Machine-learning estimates, not calculations

1. TiS2(0001) on ZnGeO3(0001): ML-estimated r²SCAN+rVV10 ideal work of separation (W_sep) 0.47 J/m²
2. Si(111) on YF3(101): ML-estimated r²SCAN+rVV10 ideal work of separation (W_sep) 0.87 J/m²
3. Sr2TiO4(110) on Cu2ZnGeSe4(101): ML-estimated r²SCAN+rVV10 ideal work of separation (W_sep) 1.19 J/m²
4. Zn(0001) on SnO2(100): ML-estimated r²SCAN+rVV10 (remark: this method failed a lab check: work of separation) ideal work of separation (W_sep) 0.89 J/m²
5. YB4(100) on Ge(111): ML-estimated r²SCAN+rVV10 (remark: this method failed a lab check: work of separation) ideal work of separation (W_sep) 2.69 J/m²
6. hexagonal Si3N4(10-10) on Sr3As4(010): ML-estimated r²SCAN+rVV10 ideal work of separation (W_sep) 1.73 J/m²
7. I4/mmm Mn2Au(001) on R-3 TiNb3O6(10-11): ML-estimated r²SCAN+rVV10 (remark: this method failed a lab check: work of separation) ideal work of separation (W_sep) 1.68 J/m²
8. CuTe(001) on Dy2O2Te(101): ML-estimated r²SCAN+rVV10 (remark: this method failed a lab check: work of separation) ideal work of separation (W_sep) 0.39 J/m²
9. InTe(100) on ErSb(100): ML-estimated r²SCAN+rVV10 ideal work of separation (W_sep) 0.99 J/m²
10. TiAl(101) on IrO2(101) (rutile structure): ML-estimated r²SCAN+rVV10 (remark: this method has passed no lab check, and failed one on pairs that react) separation work 5.21 J/m²
11. CsICl2(11-20) on GaAs(110): ML-estimated r²SCAN+rVV10 ideal work of separation (W_sep) 0.24 J/m²
12. I4/mcm CuAl2(110) on Fm-3m Ni(100): ML-estimated r²SCAN+rVV10 ideal work of separation (W_sep) 4.52 J/m²